Formula, Symmetry, Case, Functional, Remark, Result
trigonal KNa3Cd4Ag4Se8, P3m1, -, ML-HSE06, -, predicted band gap 0.8 eV
hexagonal LiO(10-10) on top of tetragonal Pb2ZrTiO6(110) [perovskite (100)], -, -, ML-r2SCAN+rVV10 with HSE06 band edges, -, hole barrier from LiO into Pb2ZrTiO6 -0.5 eV
monoclinic TaOI3, C2/m, "(100) surface plane, from the bulk band edges", ML-HSE06, -, ionization potential 6.3 eV
"InSe(0001) [P63/mmc] on top of tetragonal CuBS2(103), coincidence cell 4", -, -, ML-r2SCAN+rVV10 with HSE06 band edges, -, hole barrier from InSe into CuBS2 0.0 eV
monoclinic Cs8Zn3BeTi4O16, Pm, -, ML-HSEsol, without LO-TO splitting, top zone-centre optical mode 924 cm^-1
orthorhombic CaBiO2Cl, Cmcm, -, ML-r2SCAN, -, electronic contribution to the dielectric constant 4.0
monoclinic Sr3B6O11(OH)2, Pc, -, ML-r2SCAN, -, mh* 12 mₑ
R-3c AlF3(01-12) on F-43m GaP(100), -, -, ML-r2SCAN+rVV10 with HSE06 band edges, -, hole barrier from AlF3 into GaP -7.0 eV
glassy Si0.33Sb0.06Te0.61, -, -, ML-r2SCAN+rVV10, a learned potential made the glass, mass density 4.5 g cm⁻³
CaSnxTi1−xO3 (x = 0.75)/PbHfO3 grown on LaGa0.75Sc0.25O3(001), -, -, an ML model of a dielectric-dependent hybrid + spin-orbit coupling, this method failed a lab check, electron barrier from CaSn0.75Ti0.25O3 into PbHfO3 -0.8 eV
rhombohedral Ag3TaAl8, R3m, -, ML-r2SCAN, -, predicted band gap 0.0 eV
Zr6IrAs2, P-62m, -, ML-r2SCAN, -, predicted band gap 0.0 eV
Ba2RhNpS6, C2/m, "(31-1) surface, from the bulk band edges", ML-HSE06, -, ionization potential 5.8 eV
W(100)/MoS2 monolayer junction, -, -, ML-r2SCAN+rVV10, -, unrelaxed work of separation W_sep 2.8 J/m2
rhombohedral BaWFe2, R3, -, ML-r2SCAN, -, plasma frequency 2.0 eV
trigonal Be10O7N2, P3m1, (10-10) surface plane, an ML model of the study of adsorption in HSE06 (starting from r2SCAN's structures), -, HSE06 adsorption energy of CO -0.7 eV
Cu with Tc in solid solution (900 K), -, -, ML-r2SCAN, -, segregation free energy at grain boundaries (ΔF_seg) -0.3 eV
monoclinic CaY2S4, P2/m, at 300 K, ML-r2SCAN+rVV10, -, lattice thermal conductivity κ_pure of isotopically pure material 6 W/mK
Ni6Pd9In, P4/mmm, -, ML-r2SCAN, -, plasma frequency 5.0 eV
"Fm-3m Al(111) on I-42d CuBSe2(101), fit 3", -, -, ML-r2SCAN+rVV10 with HSE06 band edges, this method failed a lab check, Schottky barrier height for electrons 1.6 eV
monoclinic Ag3Zn2, C2/m, "interchange of one Zn atom and one Ag atom, charge: 0", ML-r2SCAN, -, total energy change on exchanging the positions of two nearby atoms 0.1 eV
hexagonal Sb2MoN4, P-6m2, -, ML-HSE06, -, predicted band gap 0.3 eV
hexagonal Na6NiO4, P63mc, -, ML-r2SCAN+U and HSE06, -, static dielectric constant 8
hexagonal Ti6Al2Bi6Ru7Rh7, P-6m2, -, ML-r2SCAN, -, K0 170 GPa
rhombohedral Mg3V2O8, R-3m, "Mo_V, in the growth that favours it most", ML-r2SCAN with HSE06 band edges, further charges may be stable, defect formation energy with EF halfway between the VBM and CBM -0.5 eV
crystalline TiN on amorphous ZrO2 with 4.5 O/nm² between them, -, -, ML-r2SCAN, a learned potential made the glass; this method failed a lab check, effective work function of the metal on the dielectric 4.7 eV
trigonal Mg2SrCl6, P-31m, temperature: 300, ML-r2SCAN+rVV10, -, "directionally averaged lattice thermal conductivity κl at 300 K for a monoisotopic composition (Peierls–Boltzmann equation, r2SCAN) 2.3 W/mK"
Ba6Au3F, Cmc21, (113) surface, ML-r2SCAN, -, workfunction 2.3 eV
tetragonal Ba2InTaO6, I4/m, (110) surface plane, ML-r2SCAN, -, surface energy σ 1.3 J/m2
orthorhombic La3YbCu12P8, Pmmn, -, ML-r2SCAN, -, predicted band gap 0.0 eV
hexagonal Ti2AlC(0001)/orthorhombic CaCl2(010) interface, -, -, ML-r2SCAN+rVV10 with HSE06 band edges, this method failed a lab check, Schottky barrier height for electrons 1.9 eV
triclinic BaSrLaBiO6, P-1, -, ML-r2SCAN, -, electronic contribution to the dielectric constant 4.3